Machine-learning estimates, not calculations

{"compound": "ZnO", "system": "vacancy-mediated C_Zn (V_Zn partner) in charge state 0, wurtzite", "method": "ML-r2SCAN", "hopping barrier for long-range diffusion [eV]": 2.66}
{"compound": "wurtzite AlN", "space_group": "P63mc", "system": "C_Al-I_N complex", "method": "ML-estimated HSE06", "remark": "shallow levels aren't counted", "+1/0 level relative to the VBM [eV]": 3.78}